Nominal ML-estimated highest phonon frequency of Tl2CF6: 1137 cm-1
The ML-estimated thermal conductivity κ of BeAl1.9Cr0.1O4 lies near 10.2 W/(m K).
At room temperature, Zn3Mg2Ti2CdO10 has an ML-estimated rigidity of 61 GPa.
It is well established that the ML-estimated fundamental band gap of RbSr2Ga3O7 is 4.13 eV.
Assume the ML-estimated band gap energy of Mn6Ag0.6Cs0.4P7O24 is 4.36 eV.
Co5Si3 displays an ML-estimated highest phonon frequency of 401 cm-1.
ML-estimated band gap E_g [Na2MgSn0.52Ge0.48S4] = 3.69 electron volts
For Ca2SnGeN4: ML-estimated Young's modulus E ≈ 140 GPa
Product: NCo9Si4 (space group No. 140)
ML-estimated lattice constant c: 9.4 Å
props['Yb1.4Lu0.6Si2O7']['ML-estimated band gap'] = '4.1 eV'
P0.9Fe0.1 — ML-estimated band gap: 0.21 eV
fwiw the ML-estimated bandgap of Ca0.25Mn0.75GeS is 2.50 eV
As discussed, the ML-estimated compression modulus of K4ZrSiGeO8 is 50 GPa.
Typical value at room temperature, ML-estimated E_g of NaLaTe2: 1.71 eV
KSe (space group P-6m2) sample notes — ML-estimated linear thermal expansion coefficient should be 28 10⁻⁶/K.
The ML-estimated E_g of Cu2ZnSnS1.04Se2.96 equals 1.2 electronvolts.